Surrogate-model predictions

Crystal & Space group & System & Theory & Migration barrier [eV] \\
\hline
SiC & P63mc & Ta migration by the interstitial mechanism, 4H, charge +4 & ML-estimated r2SCAN meta-GGA & 2.11 \\
fluorite-type calcium fluoride & - & Br–vacancy pair moving on the F sublattice, singly positive & ML-r2SCAN meta-GGA & 1.86 \\
ZnSe & F-43m & P migration by the vacancy mechanism, zinc-blende, on Se's site, paired with a vacancy of Se, charge +3 & ML-predicted r2SCAN meta-GGA & 1.47 \\
wurtzite beryllium oxide & - & Br interstitial migration, singly negative & surrogate r2SCAN meta-GGA & 1.92 \\
indium phosphide & - & Mn interstitial migration, singly positive & ML-predicted HSE06 hybrid DFT & 0.91 \\
GaSb & F-43m & Si migration by the interstitial mechanism, zinc-blende, charge 0 & ML-HSE06 hybrid DFT & 0.7 \\
zinc telluride & - & Pd interstitial migration, net charge 0 & ML-predicted r2SCAN meta-GGA & 0.37 \\